V8N5(001) (P-4m2, no. 115) | an ML model of the study of adsorption in HSE06+D4 (starting from r2SCAN's structures) | CO adsorption energy (HSE06+D4) -2.2 eV
S in Ru at 400 K | ML-DFT-r2SCAN | ΔG_seg (bulk → GB) -1.7 eV
Te47Si40W13 glass | ML-r2SCAN+rVV10 (remark: a learned potential made the glass) | elastic modulus 33 GPa
In4GaAs5 (I-4) | ML-DFT-HSE06 | predicted band gap 0.6 eV
ZrNbSb4 (Pmmm, no. 47), neutral antimony vacancy defect (Vac_{Sb}), Sb-rich | ML-DFT-r2SCAN | formation enthalpy 1.3 eV
La2O3–SiO2 glass (43.9 mol% La2O3, 56.1 mol% SiO2) | ML-DFT-r2SCAN (remark: a learned potential made the glass) | ΔE_form -3.4 eV/atom
Ba2CoSbO6 (C2/m, no. 12), at 300 K | ML-r2SCAN+U | κL (isotopically pure) 3.2 W/m·K
half-Heusler YNiSb (110)/cubic InP (110) | ML-r2SCAN+rVV10 (remark: this method failed a lab check) | work of separation 1.7 J m⁻²
Se41Ni24Ge20Te15 glass | ML-r2SCAN+rVV10 (remark: a learned potential made the glass) | per-atom formation energy -0.2 eV/atom
Ba0.5Sr0.5ZrO3/NaSbO3 on LaInO3(001) | an ML model of a dielectric-dependent hybrid+SOC (remark: this method failed a lab check) | band offset VBM(first layer) − VBM(second layer) -0.1 eV
NaGe3BO8 (I422, no. 97) | ML-DFT-HSE06 | clamped-ion dielectric permittivity ε(∞) 2.7
MgTl2Cd3HgGe4Ir5 (Amm2, no. 38) | ML-DFT-r2SCAN | formation energy -0.2 eV/atom
ZnSiAsP (I212121, no. 24), zinc vacancy defect (Vac_{Zn}) | ML-r2SCAN with HSE06 band edges (remark: further charges may be stable) | E(0/1−) - E_VBM 0.2 eV
Sc (0001) on a Ga2O3 (0001) (corundum structure) substrate | ML-r2SCAN+rVV10 with HSE06 band edges | ΦBn 0.3 eV
Sn (100) on an O-terminated PtCoO2 (01−11) (delafossite structure) substrate | ML-r2SCAN+rVV10 (remark: this method failed a lab check) | work of separation 1.8 J m⁻²
InAl3Sb4 (P-43m, no. 215), vanadium-on-indium substitution | an ML model of the study of a defect (r2SCAN+rVV10, against HSE06's band edges) (remark: further charges may be stable) | defect formation energy E_f (EF at midgap, most favorable chemical potentials) 1.3 eV
ThMn2Ge2 (I4/mmm), (103) surface | ML-DFT-r2SCAN | energy of fluorine adsorption with the regularized-restored SCAN (r²SCAN) functional -2.1 eV
cubic GeTe (100)/cuprite Cu2O (110) interface | ML-r2SCAN+rVV10 with HSE06 band edges | band offset VBM(film) − VBM(substrate) 0.8 eV
Si14H13N3O7 (P-1, no. 2) | ML-r2SCAN+rVV10 | valence-band hole effective mass 3 m0
Te54S26Sb11Si9 glass | ML-r2SCAN with HSE06's shift (remark: a learned potential made the glass; this method failed a lab check) | predicted Tauc gap 0.7 eV
NiIn22GeO32 (R3m, no. 160) | ML-r2SCAN+rVV10 | predicted band gap 0.0 eV
Cs5YBi4Se10 (C2/m, no. 12) | ML-DFT-HSE06 | predicted band gap 2.1 eV
Ge0.875Sn0.125/Si0.46875Ge0.53125 (substrate: Si0.4375Ge0.5625(001)) | ML-HSE06+SOC (remark: this method failed a lab check) | band offset VBM(first layer) − VBM(second layer) 0.7 eV
Te93In7 glass | ML-DFT-r2SCAN (remark: a learned potential made the glass) | static dielectric constant 39
Ta4TiFe2GeO16 (P-421m) | ML-r2SCAN+U, with HSE06's ε∞ | static dielectric constant ε0 43
MgSiP2 (magnesium silicon phosphide) (I-42d, no. 122), niobium-on-magnesium substitution (Nb_{Mg}) | ML-r2SCAN with HSE06 band edges (remark: further charges may be stable) | E(0/1−) - E_VBM 2.1 eV
Si0.73K0.27O1.26N0.22 glass | ML-r2SCAN with HSE06's shift (remark: a learned potential made the glass; this method failed a lab check) | predicted Tauc gap 5.6 eV
EuGeO (P-3m1, no. 164) | ML-r2SCAN+rVV10 | predicted band gap 0.0 eV
ZrO2–SrO–HfO2 glass (47 mol% ZrO2, 27 mol% SrO, 26 mol% HfO2) | ML-DFT-r2SCAN (remark: a learned potential made the glass) | static dielectric constant 19
ZnSn(TiO3)2 (R-3, no. 148) | ML-r2SCANh | static dielectric constant ε0 49
NbIr3PdAl (C2/m, no. 12) | ML-DFT-r2SCAN | bulk modulus K 267 GPa
Hf4PdAl11 (P4mm, no. 99) | ML-DFT-r2SCAN | G 83 GPa